1. Na2UGeO6 (space group P21/m): ML-r2SCAN+rVV10 shifted to the HSE06 gap refractive index at 589 nm 1.9
2. VOBr3 (space group Aem2): ML-r2SCAN+rVV10 shifted to the HSE06 gap refractive index at 589 nm 2.7
3. Cu2GaAlSe2Si2 (space group C2): ML-r2SCAN shifted to the HSE06 gap refractive index at 589 nm 3.6
4. K2Pb(SO4)2 (space group R-3m): ML-r2SCAN shifted to the HSE06 gap refractive index at 589 nm 1.7
5. Ni3AsO4 (space group Cmmm): ML-r2SCAN+U shifted to the HSE06 gap refractive index at 589 nm 2.8
6. Tl3SbTeS2 (space group Cm): ML-r2SCAN+rVV10 shifted to the HSE06 gap refractive index at 589 nm 4.5
7. Na2Ni3Mn2Sn2O10 (space group P-1): ML-r2SCAN shifted to the HSE06 gap refractive index at 589 nm 2.0
8. RbAsS2 (space group C2/c): ML-r2SCAN shifted to the HSE06 gap refractive index at 589 nm 2.3
9. Rb2SrReSF7 (space group P21): ML-r2SCAN shifted to the HSE06 gap refractive index at 589 nm 1.6
10. RbZn2Cl5 (space group P21/m): ML-r2SCAN+rVV10 shifted to the HSE06 gap refractive index at 589 nm 1.7
11. CsNaBi2O4 (space group C2): ML-r2SCAN shifted to the HSE06 gap refractive index at 589 nm 2.0
12. GePO3F (space group P21/c): ML-r2SCAN+rVV10 shifted to the HSE06 gap refractive index at 589 nm 1.7
13. K2Li4UO6 (space group R-3m): ML-r2SCAN shifted to the HSE06 gap refractive index at 589 nm 1.8
14. Rb3Sc3PoSe5 (space group Cm): ML-r2SCAN shifted to the HSE06 gap refractive index at 589 nm 2.8
15. K3RbCe3BiO12 (space group I41/amd): ML-r2SCAN shifted to the HSE06 gap refractive index at 589 nm 2.2
16. Cs2Li2Mn2CuPbF12 (space group P-1): ML-r2SCAN shifted to the HSE06 gap refractive index at 589 nm 1.6